Output of a DFT surrogate for real and hypothetical materials.

compound  symmetry  case  theory  κ_L (avg., isotopically pure, 300 K, r2SCAN-BTE) [W m-1 K-1]
rhombohedral ZnCN2  R-3m  temperature: 300  ML-r²SCAN  4.9
triclinic Pb4Ge2VSbO13  P-1  temperature: 300  ML-r²SCAN  0.88